crystal	space group	method	E_f [eV/atom]
TeSc₃Pd₂	No. 12	ML-r2SCAN+rVV10	-0.9
GdY7Zr4S20	P-1	ML-r2SCAN	-2.2